# Values estimated by a neural network for materials that may not exist

crystal & method & density ρ [g/cm³] \\
\hline
Si-Ti-Al-O glass (cation ratio Si:Ti:Al = 87:9:4) & an ML model of a learned potential & 2.21 \\
Te-As-S glass (31 at.% As and 11 at.% S, balance Te) & an ML model of a learned potential & 5.19 \\
amorphous Si67Al26Y7 oxynitride with 5% N & an ML model of a learned potential & 2.57 \\
Ta-Al-O glass (cation ratio Ta:Al = 86:14) & an ML model of a learned potential & 6.04 \\
amorphous Ga54Ge8Se38 & an ML model of a learned potential & 4.69 \\
amorphous Te20S80 & an ML model of a learned potential & 3.00 \\
amorphous Ge11As8Sb4Se77 & an ML model of a learned potential & 4.19 \\
Si-Al-Sr-O glass (cation ratio Si:Al:Sr = 87:7:6) & an ML model of a learned potential & 2.35 \\